{"compound": "Zr3SnTe4Se12", "space_group": "C2/c", "method": "ML-r²SCAN+rVV10", "hole eff. mass [m_e]": 0.79}
{"compound": "amorphous Mg51As49 oxide", "method": "ML-r²SCAN", "remark": "a learned potential made the glass", "energy of formation [eV atom⁻¹]": -2.42}
{"compound": "As1 Ca4 N1 Te1", "space_group": "Cmcm", "method": "ML-r²SCAN+rVV10", "conduction-band effective mass [m_e]": 0.37}
{"compound": "Cd0.125Mg0.875Se/GaAs0.625Sb0.375, (001) orientation, at the in-plane lattice constant of InP", "method": "ML-HSE06 with spin–orbit coupling", "remark": "this method failed a lab check", "VBM of Cd0.125Mg0.875Se relative to GaAs0.625Sb0.375 [eV]": -2.00}